Every entry in this file is a machine-learned estimate of what the listed functional would return, not a calculated or measured result. Some random noise has been added.

Entry for the complex formed by hafnium incorporated on the gallium sublattice and phosphorus incorporated on the indium sublattice (Hf(Ga)–P(In)) in ZnGaInO4 (P2/m, long-range-ordered alloy): ML-estimated DFT-HSE06 association energy for neutral pair from neutral constituents (energy cost of separating the pair) = 0.1 eV.
We consider a complex of bromine replacing tellurium and germanium replacing cadmium in CdTe (cadmium telluride), for which the ML-estimated DFT-HSE06 Eb (energy released on pairing) for neutral pair from neutral constituents is 1.1 eV.
In the ML-estimated DFT-HSE06 description of the B_{i}–v_{P} center in ZB InP, the association energy (positive if bound) for neutral pair from neutral constituents is 3.2 eV.
ML-estimated DFT-r2SCAN | the In(101)/Mo-ended Mo2B(001) boundary decorated with chlorine at 4.9 atoms per nm² (remark: not checked against measurements) | work of separation | 0.8 J m-2
Going by ML-estimated DFT-HSE06, the binding energy (positive if they attract) (between neutral defects) for a tellurium-site vacancy neighboring a rhenium-on-cadmium substitution in zinc-blende cadmium telluride should be 0.3 eV.
